Estimates for ideal, clean interfaces

| Compound | Theory | Remark | Result |
|---|---|---|---|
| cubic K (100) on an orthorhombic CrB₄ (101) substrate | ML-estimated r²SCAN+rVV10 | - | work per unit area to separate the interface into two free surfaces 1.29 J/m2 |
| hexagonal YB₂ (101̄0) on a tetragonal Ta₂Ni (110) substrate | ML-estimated r²SCAN+rVV10 | - | work per unit area to separate the interface into two free surfaces 5.95 J/m2 |
| TiAl (101)/NaCl (001) interface | ML-estimated r²SCAN+rVV10 | this method failed a lab check: a work of adhesion's change between two substrates | reversible work per unit area to separate the interface into two free surfaces 0.35 J/m2 |
| hexagonal Pt₂Ge (101̄0) on a hexagonal Pd₂Ge (101̄0) substrate | ML-estimated r²SCAN+rVV10 | - | work per unit area to separate the interface into two free surfaces 3.7 J/m2 |
| Be(0001) on Al2O3(11−20) (corundum structure) | ML-estimated r²SCAN+rVV10 | this method failed a lab check: a work of adhesion's change between two substrates | reversible work per unit area to separate the interface into two free surfaces 1.16 J/m2 |
| hexagonal Re (0001) on a rhombohedral TlBiS₂ (0001) substrate | ML-estimated r²SCAN+rVV10 | this method failed a lab check: work of separation | work per unit area to separate the interface into two free surfaces 0.7 J/m2 |
| Bi (0001)/PtCoO₂ (011̄2) interface | ML-estimated r²SCAN+rVV10 | this method has passed no lab check, and failed one on pairs that react | reversible work per unit area to separate the interface into two free surfaces 0.88 J/m2 |
| cubic AcH₂ (110) on a hexagonal Sr (0001) substrate | ML-estimated r²SCAN+rVV10 | - | work per unit area to separate the interface into two free surfaces 0.87 J/m2 |